a-Ti0.9Zn0.1O1.38N0.35/InP insulator-semiconductor interface by ML-r²SCAN with hybrid band edges (remark: a learned potential made the glass; this method failed a lab check) => electron barrier 0.98 eV
amorphous Si0.6Er0.4O1.8 on 4H-SiC by ML-r²SCAN with hybrid band edges (remark: a learned potential made the glass; this method failed a lab check; 4f levels left out) => electron barrier 1.83 eV
a-La0.7Er0.3O1.5/Si insulator-semiconductor interface by ML-r²SCAN with hybrid band edges (remark: a learned potential made the glass; this method failed a lab check; 4f levels left out) => electron barrier 1.73 eV
amorphous P0.7Hf0.3O2.35 on monolayer MoS2 by ML-r²SCAN with hybrid band edges (remark: a learned potential made the glass; this method failed a lab check) => electron barrier 2.81 eV
amorphous Ti0.8La0.2O1.9 on monolayer WSe2 by ML-r²SCAN with hybrid band edges (remark: a learned potential made the glass; this method failed a lab check) => electron barrier 0.30 eV
a-Si0.9Al0.1O1.95/Ga2AsP insulator-semiconductor interface by ML-r²SCAN with hybrid band edges (remark: a learned potential made the glass; this method failed a lab check) => electron barrier 3.50 eV
a-Ta0.9B0.1O1.75N0.44/4H-SiC insulator-semiconductor interface by ML-r²SCAN with hybrid band edges (remark: a learned potential made the glass; this method failed a lab check) => electron barrier -0.02 eV
amorphous Si0.7Sc0.3O1.85 on Ge by ML-r²SCAN with hybrid band edges (remark: a learned potential made the glass; this method failed a lab check) => electron barrier 3.91 eV
a-Hf0.8Y0.2O1.63N0.18/4H-SiC insulator-semiconductor interface by ML-r²SCAN with hybrid band edges (remark: a learned potential made the glass; this method failed a lab check) => electron barrier 0.53 eV
a-Hf0.7Sc0.3O1.85/4H-SiC insulator-semiconductor interface by ML-r²SCAN with hybrid band edges (remark: a learned potential made the glass; this method failed a lab check) => electron barrier 0.80 eV
a-Sc0.7Pr0.3O1.5/4H-SiC insulator-semiconductor interface by ML-r²SCAN with hybrid band edges (remark: a learned potential made the glass; this method failed a lab check; 4f levels left out) => electron barrier 0.37 eV
amorphous PTaO5 on GaN by ML-r²SCAN with hybrid band edges (remark: a learned potential made the glass; this method failed a lab check) => electron barrier 2.06 eV
amorphous Lu0.7Zr0.3O1.65 on Ge by ML-r²SCAN with hybrid band edges (remark: a learned potential made the glass; this method failed a lab check) => electron barrier 2.73 eV
a-Al0.7B0.3O1.65/GaN insulator-semiconductor interface by ML-r²SCAN with hybrid band edges (remark: a learned potential made the glass; this method failed a lab check) => electron barrier 3.35 eV
a-Ta0.7Ho0.3O2.2/InAlAs2 insulator-semiconductor interface by ML-r²SCAN with hybrid band edges (remark: a learned potential made the glass; this method failed a lab check; 4f levels left out) => electron barrier 1.23 eV
a-ZrSnO4/GaN insulator-semiconductor interface by ML-r²SCAN with hybrid band edges (remark: a learned potential made the glass; this method failed a lab check) => electron barrier -0.01 eV
a-Mg0.8Hf0.2O1.2/WSe2 monolayer insulator-semiconductor interface by ML-r²SCAN with hybrid band edges (remark: a learned potential made the glass; this method failed a lab check) => electron barrier 2.36 eV
a-Lu0.6Hf0.4O1.24N0.31/GaN insulator-semiconductor interface by ML-r²SCAN with hybrid band edges (remark: a learned potential made the glass; this method failed a lab check) => electron barrier 1.30 eV
a-Ti0.7Sr0.3O1.7/WSe2 monolayer insulator-semiconductor interface by ML-r²SCAN with hybrid band edges (remark: a learned potential made the glass; this method failed a lab check) => electron barrier 1.15 eV
amorphous Hf0.5Si0.5O1.71N0.19 on GaN by ML-r²SCAN with hybrid band edges (remark: a learned potential made the glass; this method failed a lab check) => electron barrier 2.67 eV
a-ZnO0.73N0.18/WSe2 monolayer insulator-semiconductor interface by ML-r²SCAN with hybrid band edges (remark: a learned potential made the glass; this method failed a lab check) => electron barrier -0.17 eV
a-Si0.8Sc0.2O1.16N0.5/GaN insulator-semiconductor interface by ML-r²SCAN with hybrid band edges (remark: a learned potential made the glass; this method failed a lab check) => electron barrier 2.98 eV
a-TiO1.71N0.19/MoTe2 monolayer insulator-semiconductor interface by ML-r²SCAN with hybrid band edges (remark: a learned potential made the glass; this method failed a lab check) => electron barrier -0.18 eV
amorphous Zr0.8Y0.2O1.9 on SiGe by ML-r²SCAN with hybrid band edges (remark: a learned potential made the glass; this method failed a lab check) => electron barrier 1.64 eV
a-Ti0.8Al0.2O1.9/GaN insulator-semiconductor interface by ML-r²SCAN with hybrid band edges (remark: a learned potential made the glass; this method failed a lab check) => electron barrier 0.81 eV
a-Ta2Sn2O7/GaN insulator-semiconductor interface by ML-r²SCAN with hybrid band edges (remark: a learned potential made the glass; this method failed a lab check) => electron barrier 0.51 eV
a-Hf0.8Ho0.2O1.63N0.18/4H-SiC insulator-semiconductor interface by ML-r²SCAN with hybrid band edges (remark: a learned potential made the glass; this method failed a lab check; 4f levels left out) => electron barrier 0.53 eV
a-La0.7Si0.3O1.2N0.3/4H-SiC insulator-semiconductor interface by ML-r²SCAN with hybrid band edges (remark: a learned potential made the glass; this method failed a lab check) => electron barrier 0.83 eV
amorphous Ru0.7Mg0.3O1.7 on Ge by ML-r²SCAN with hybrid band edges (remark: a learned potential made the glass; this method failed a lab check) => electron barrier 1.08 eV
a-Hf0.7Sc0.3O1.35N0.34/4H-SiC insulator-semiconductor interface by ML-r²SCAN with hybrid band edges (remark: a learned potential made the glass; this method failed a lab check) => electron barrier 0.31 eV
amorphous Hf0.6Zn0.4O1.6 on 4H-SiC by ML-r²SCAN with hybrid band edges (remark: a learned potential made the glass; this method failed a lab check) => electron barrier 0.17 eV
a-Hf0.6Ti0.4O2/GaAs insulator-semiconductor interface by ML-r²SCAN with hybrid band edges (remark: a learned potential made the glass; this method failed a lab check) => electron barrier 1.23 eV